Machine-learning estimates for real and hypothetical materials (not calculations):

When amorphous titanium-tellurium-selenium (8 at.% Ti, 52 at.% Te and 40 at.% Se) is calculated with ML-r2SCAN+rVV10 (remark: a learned potential made the glass), the density ρ is 5.13 g/cc.